CaHI(001) with a TaS₂(0001) overlayer by ML-r2SCAN+rVV10 with HSE06 band edges (remark: this method failed a lab check) => electron barrier height 3.3 eV
Pr₂O₂S(0001) with a δ-NbN(100) overlayer, fit 3 by ML-r2SCAN+rVV10 with HSE06 band edges (remark: this method failed a lab check; 4f levels left out) => electron barrier height 0.8 eV
CaGe₂O₅(100) with a Mo(110) overlayer by ML-r2SCAN+rVV10 with HSE06 band edges (remark: this method failed a lab check) => electron barrier height 0.8 eV
Fm-3m Fe3Si(100) on R-3m B6As(0001) by ML-r2SCAN+rVV10 with HSE06 band edges (remark: this method failed a lab check) => electron barrier height 1.4 eV